| Formula | Theory | Remark | Separation work [J/m²] |
|---|---|---|---|
| film of Rb2Se(110) (Fm-3m) on As2Se3(010) (P21/c) | ML-r²SCAN+rVV10 | this method failed a lab check | 0.4 |